Values estimated by a neural network (not simulated directly):

Task: estimate the ML-r2SCAN+rVV10 result for glassy Ge$_{15.2}$Lu$_{12.2}$Al$_{9.6}$O$_{63}$ (remark: a learned potential made the glass).
Answer: mean coordination of the cations 5.1